Estimates, from a fitted model

For each compound: ML-estimated bulk modulus [GPa]; ML-estimated melting point [K]; ML-estimated Young's modulus [GPa]; ML-estimated atomic volume [Å³]; ML-estimated thermal conductivity λ [W/mK]
BaH is 22 1039 33 26 19.9
Dy0.1Nd0.9S is 80 2332 110 23 25.9
Pm2S3 is 80 2032 100 23 2.05
MnTiO4 is 160 1732 230 10.4 5.8
CaReH9 is 29 669 50 9.1 2.55
SrZrF6 is 41 1144 57 16.0 2.17
Hf3Ni5 is 160 1673 160 14.4 9.9
EuPt3S4 (Pm-3, no. 200) is 120 1521 100 18.7 3.36
ScAu2Sn is 110 1398 71 18.9 23.3
NaAlGe3O8 is 78 1460 100 12.6 2.73
In3SbS7 is 29 1052 42 24 0.95
Co(IO3)3 is 35 739 53 14.6 1.55
SmFeBi3 is 62 1061 62 26 4.50
Ca3In21Mo3Pt7 is 90 1218 100 21 9.9
Ge0.97Al0.03O1.984H0.019 is 90 1379 120 12.5 13.7
Zn6.4Pt1.6Cu5 is 140 1189 110 13.2 93
Fe2Bi6Sb2O17 is 110 1329 130 13.5 1.65
TbPS is 100 1891 130 19.8 3.28
Zn0.65Fe2.35O4 is 190 1699 180 10.5 7.8
Ba0.15Ca0.85Si2NiO6 is 120 1768 170 11.1 4.19
Fe0.92Co0.08Sb is 100 1237 140 17.6 3.20
LuAl is 75 1529 100 22 17.0
SbF5 is 14 374 34 15.1 2.57
RuRhP (Pnma, no. 62) is 230 1643 240 13.1 8.1